Predictions of a model fitted to DFT for known or invented materials:

We ran ML-r2SCANh on NaAg<sub>7</sub>Hf<sub>4</sub>(PO<sub>4</sub>)<sub>8</sub> (P1, No. 1) and found that its formation energy is -2.4 eV atom⁻¹.

When ZrN(100)/tetragonal PbTiO<sub>3</sub>(100) is calculated with ML-r2SCAN+rVV10 (remark: this method failed a lab check), the W<sub>sep</sub> is 2.2 J m-2.